Machine-learning estimates, not calculations

## hexagonal BN(0001) grown on cubic SnTe(111)
ML-predicted r2SCAN+rVV10 results
W$_{sep}$: 0.2 J m⁻²